Machine-learning estimates, not calculations

compound & case & functional & remark & thermodynamic +3/+1 level above the valence band [eV] \\
\hline
baddeleyite-type HfO2 & vacancy of O next to interstitial Li & ML-estimated HSE06 & shallow levels aren't counted & 3.4 \\